Estimates for ideal, clean interfaces

* K₂HgO₂(001) [I4/mmm] on top of HfO₂(001) [P4₂/nmc]: surrogate r²SCAN+rVV10 ideal work of separation (W_sep) 0.32 J/m²
* Fm-3m Cu(111) on P4/mmm NbRu(101): surrogate r²SCAN+rVV10 ideal work of separation (W_sep) 3.83 J/m²
* Pb(111) on SnO₂(100): surrogate r²SCAN+rVV10 (remark: this method failed a lab check: a work of adhesion's change between two substrates) separation work 0.68 J/m²
* Co(0001) [P6₃/mmc] on top of HfTe₂(0001) [P-3m1]: surrogate r²SCAN+rVV10 ideal work of separation (W_sep) 0.88 J/m²
* Hf(0001) [P6₃/mmc] on top of CaMg₂As₂(0001) [P-3m1]: surrogate r²SCAN+rVV10 (remark: this method failed a lab check: work of separation) ideal work of separation (W_sep) 1.5 J/m²
* TmAu(100) [Pm-3m] on top of CaCl₂(010) [Pnnm]: surrogate r²SCAN+rVV10 (remark: this method failed a lab check: work of separation) ideal work of separation (W_sep) 0.69 J/m²
* TiSi(001) [Pnma] on top of ZrNi₃(10-10) [P6₃/mmc]: surrogate r²SCAN+rVV10 ideal work of separation (W_sep) 3.78 J/m²
* MnGa(001) [P4/mmm] on top of TaS₂(0001) [P6₃/mmc]: surrogate r²SCAN+rVV10 ideal work of separation (W_sep) 2.37 J/m²